Approximate values from a learned model for known or invented materials (not calculations).

cubic lead(110) on an orthorhombic SrSi6N8(100) substrate, coincidence cell 3; ML-r²SCAN+rVV10 with HSE06 band edges (remark: this method failed a lab check); φ_Bn 1.90 eV
tetragonal iridium oxide (100) on an orthorhombic beryllium aluminate (100) substrate; ML-r²SCAN+rVV10 with HSE06 band edges (remark: this method failed a lab check); φ_Bn 5.58 eV
hexagonal molybdenum monocarbide (10-10) on an orthorhombic yttrium orthoaluminate (001) substrate; ML-r²SCAN+rVV10 with HSE06 band edges (remark: this method failed a lab check); φ_Bn 3.50 eV
P42/mnm MoO2(100) on P4/nmm Bi2OS2(001); ML-r²SCAN+rVV10 with HSE06 band edges (remark: this method failed a lab check); φ_Bn 0.51 eV